Estimated by a model fitted to DFT

Task: estimate the ML-r²SCAN+rVV10 result for La₂BiO₂(101) on a Ta₃N₅(001) substrate (remark: this method failed a lab check: work of separation).
Answer: work of separation 1.55 J/m²

Q: What does ML-r²SCAN+rVV10 give for Mg(101̄1) on a hexagonal MoTe₂(0001) substrate (remark: this method failed a lab check: work of separation)?
A: The work of separation is 0.55 J/m².

Task: estimate the ML-r²SCAN+rVV10 result for WS₂(0001) on a KBr(100) substrate.
Answer: work of separation 0.22 J/m²

Task: estimate the ML-r²SCAN+rVV10 result for P4/mbm YB4(110) on Pm-3m HfRu(110).
Answer: work of separation 4.02 J/m²